Estimates for ideal, clean interfaces

Formula & Functional & Remark & Work of separation [J/m²] \\
\hline
Ag$_3$Sn(001) grown on Pt$_6$Si$_5$(001) & ML-predicted r²SCAN+rVV10 & - & 2.33 \\
LaGa$_2$(10-11) grown on SiTe$_2$(0001) & ML-predicted r²SCAN+rVV10 & - & 1.27 \\
Ga$_2$Se$_3$(010) grown on CaF$_2$(110) & ML-predicted r²SCAN+rVV10 & - & 0.79 \\
Pm-3m NiAl(110) on P63/mmc MgMoN2(10-10) & ML-predicted r²SCAN+rVV10 & this method failed a lab check: work of separation & 1.75 \\
Ta$_5$Si$_3$(110) grown on ScAlO$_3$(001) & ML-predicted r²SCAN+rVV10 & this method failed a lab check: work of separation & 2.04 \\
LuRh$_2$(111) grown on ZnSiO$_3$(100) & ML-predicted r²SCAN+rVV10 & this method failed a lab check: work of separation & 3.63 \\
Fm-3m HfN(100) on Pm-3m ScAl3(110) & ML-predicted r²SCAN+rVV10 & - & 1.8 \\
Hf$_5$Te$_4$(100) grown on V$_2$GaC(0001) & ML-predicted r²SCAN+rVV10 & - & 2.1 \\